- Tb2Ni12In7 in P-6, no. 174: ML-r²SCAN plasma energy 2.74 eV
- CrCu8 in I4/mmm, no. 139: ML-r²SCAN plasma energy 5.01 eV